Estimated by a model fitted to DFT

Formula, Functional, Remark, Result
TiIr3(111) on AgScSe2(10-12), ML-estimated r2SCAN+rVV10, this method failed a lab check: work of separation, work of interfacial separation 2 J m-2
bismuth dioxide (100) on InGaN2(010) [wurtzite (10-10)], ML-estimated r2SCAN+rVV10, -, work of interfacial separation 1.3 J m-2
rhenium(0001) on beryllium selenide (111)A, ML-estimated r2SCAN+rVV10, this method failed a lab check: work of separation, work of interfacial separation 2 J m-2
Fm-3m Au(111) on Fm-3m YB12(100), ML-estimated r2SCAN+rVV10, -, work of interfacial separation 2 J m-2
Ta2Te3(20-1) on cubic hafnium oxide (110), ML-estimated r2SCAN+rVV10, this method failed a lab check: work of separation, work of interfacial separation 0.4 J m-2
magnesium tungstate (010) (wolframite type)/rhenium(0001) interface, ML-estimated r2SCAN+rVV10, this method failed a lab check: a work of adhesion's change between two substrates, work of separation (WoS) 1.1 J m-2
Ti2Se(010) on tantalum arsenide (101), ML-estimated r2SCAN+rVV10, -, work of interfacial separation 3.5 J m-2
thorium monotelluride (111) on MgB9N(0001), ML-estimated r2SCAN+rVV10, this method failed a lab check: work of separation, work of interfacial separation 3.1 J m-2